Estimates from a network trained on simulations for known or invented materials.

Calculations on F4MgSr [I41/a] with ML-r2SCAN meta-GGA yield an effective mass of holes of 12 m_e.
With ML-DFT (PBEsol), we obtain for the (10-19) AgSbZr surface [P63mc] a γ_surf of 1.0 J/m^2.
With ML-r²SCAN+rVV10, we obtain for O8Te12Tm10Zn5 [P1] (remark: without LO-TO splitting) a top zone-centre optical mode of 584 1/cm.
With ML-r²SCAN+rVV10, we obtain for tantalum nitride (10-10) [P-6m2]/cubic boron arsenide (111)A, fit 4 (remark: this method failed a lab check) a work of separation (WoS) of 1.8 J/m^2.
With ML-r2SCAN meta-GGA, we obtain for the (001) CeF6Hg surface [Fm-3m] (from the bulk band edges) an E_vac − E_VBM of 8.8 eV.
Calculations on WSi2N4 monolayer/tungsten disilicide (110) with ML-r²SCAN+rVV10 yield an energy per unit area to separate the interface into unrelaxed slabs of 0.4 J/m^2.
Calculations on CoCuF8Ni2 [Cmmm] (at T = 300 K) with ML-r²SCAN+U yield a lattice thermal conductivity κ_pure of isotopically pure material of 7 W m⁻¹ K⁻¹.
Calculations on AcGaHfO5 [P-42m] with ML-r²SCAN and HSE06 yield a static dielectric constant of 17.
With ML-r2SCAN meta-GGA, we obtain for Ge0.57Te0.25P0.13Sb0.05 glass (remark: a learned potential made the glass) a total dielectric constant (electronic + ionic) of 29.
Calculations on the (110) surface of Ga2Se3 [Cmc21] with ML-r2SCAN meta-GGA yield a γ_surf of 0.3 J/m^2.
With ML-HSE06 hybrid DFT, we obtain for S0.58Ge0.25Si0.17 glass (remark: a learned potential made the glass) an estimated energy gap excluding band tails of 2.8 eV.
With ML-r²SCAN+rVV10, we obtain for Ba2LiSc2AgTe6 [C2/c] (remark: without LO-TO splitting) a top zone-centre optical mode of 261 1/cm.